Task: estimate the ML-DFT (r2SCAN) result for triclinic Gd9BiO15 (No. 2).
Answer: Debye temp. (from avg. phonon frequency) 534 K

Task: estimate the ML-DFT (r2SCAN) result for tetragonal Rb3MnH5 (No. 140).
Answer: Debye temp. (from avg. phonon frequency) 823 K

Q: What does ML-DFT (r2SCAN) give for triclinic Ca2MnN3 (No. 2)?
A: The Debye temp. (from avg. phonon frequency) is 684 K.

Q: What does ML-r2SCAN+rVV10 give for monoclinic TlLaS2 (No. 14)?
A: The Debye temp. (from avg. phonon frequency) is 260 K.

Task: estimate the ML-DFT (r2SCAN) result for tetragonal AmVO4 (No. 88).
Answer: Debye temp. (from avg. phonon frequency) 697 K

Task: estimate the ML-r2SCAN+rVV10 result for monoclinic Rb6Ti2VSe15 (No. 5).
Answer: Debye temp. (from avg. phonon frequency) 244 K

Task: estimate the ML-DFT (r2SCAN) result for orthorhombic Sr2Cu3O5 (No. 65).
Answer: Debye temp. (from avg. phonon frequency) 534 K

Q: What does ML-DFT (r2SCAN) give for β-zirconium oxyphosphate?
A: The Debye temp. (from avg. phonon frequency) is 925 K.

Q: What does ML-DFT (r2SCAN) give for cubic IrGa (No. 221)?
A: The Debye temp. (from avg. phonon frequency) is 287 K.

Q: What does ML-r2SCAN+rVV10 give for rhombohedral Cs3La2Br9 (No. 167)?
A: The Debye temp. (from avg. phonon frequency) is 157 K.

Q: What does ML-DFT (r2SCAN) give for SrCrF6 (P-1)?
A: The Debye temp. (from avg. phonon frequency) is 556 K.

Task: estimate the ML-DFT (r2SCAN) result for monoclinic Gd(OH)2Cl (No. 11).
Answer: Debye temp. (from avg. phonon frequency) 1407 K

Q: What does ML-DFT (r2SCAN) give for orthorhombic BiGaO3 (No. 62)?
A: The Debye temp. (from avg. phonon frequency) is 561 K.

Q: What does ML-DFT (r2SCAN) give for monoclinic In2Y3S7 (No. 11)?
A: The Debye temp. (from avg. phonon frequency) is 349 K.

Q: What does ML-DFT (r2SCAN) give for triclinic Gd4Mn4Ge2Te7Se7 (No. 2)?
A: The Debye temp. (from avg. phonon frequency) is 228 K.

Q: What does ML-r2SCAN+rVV10 give for orthorhombic GaGeAs (No. 31)?
A: The Debye temp. (from avg. phonon frequency) is 350 K.

Q: What does ML-DFT (r2SCAN) give for hexagonal BaGaSi (No. 187)?
A: The Debye temp. (from avg. phonon frequency) is 284 K.

Task: estimate the ML-DFT (r2SCAN) result for Na2Zn3S4 (P42212).
Answer: Debye temp. (from avg. phonon frequency) 353 K

Q: What does ML-DFT (r2SCAN) give for monoclinic Ca2CuTaO6 (No. 14)?
A: The Debye temp. (from avg. phonon frequency) is 651 K.

Q: What does ML-r2SCAN+U give for ZnGe2F6 (P21/c)?
A: The Debye temp. (from avg. phonon frequency) is 468 K.

Q: What does ML-DFT (r2SCAN) give for orthorhombic OsAs2 (No. 58)?
A: The Debye temp. (from avg. phonon frequency) is 384 K.

Q: What does ML-DFT (r2SCAN) give for monoclinic Bi2ZnS4 (No. 12)?
A: The Debye temp. (from avg. phonon frequency) is 305 K.

Q: What does ML-DFT (r2SCAN) give for YNi2Ag5Ir13 (P6/mmm)?
A: The Debye temp. (from avg. phonon frequency) is 255 K.

Task: estimate the ML-r2SCAN+U result for DyCrO3 (P-3).
Answer: Debye temp. (from avg. phonon frequency) 698 K

Task: estimate the ML-r2SCAN+rVV10 result for monoclinic Hf2TePt2Au8 (No. 14).
Answer: Debye temp. (from avg. phonon frequency) 187 K

Task: estimate the ML-r2SCAN+U result for orthorhombic Tl2SiF6 (thallium(I) hexafluorosilicate) (No. 29).
Answer: Debye temp. (from avg. phonon frequency) 549 K

Q: What does ML-DFT (r2SCAN) give for melilite-type Sm2Be2GeO7?
A: The Debye temp. (from avg. phonon frequency) is 839 K.

Task: estimate the ML-r2SCAN+U result for monoclinic La5Fe2O12 (No. 12).
Answer: Debye temp. (from avg. phonon frequency) 572 K

Q: What does ML-r2SCAN+rVV10 give for triclinic ZnGa2Te3Se (No. 1)?
A: The Debye temp. (from avg. phonon frequency) is 259 K.

Q: What does ML-r2SCAN+U give for tetragonal Ba2CoTaO6 (No. 85)?
A: The Debye temp. (from avg. phonon frequency) is 575 K.

Q: What does ML-DFT (r2SCAN) give for tetragonal AgLiPmTaO5 (No. 129)?
A: The Debye temp. (from avg. phonon frequency) is 619 K.

Q: What does ML-DFT (r2SCAN) give for rhombohedral Ra2Zn(BO3)2 (No. 166)?
A: The Debye temp. (from avg. phonon frequency) is 827 K.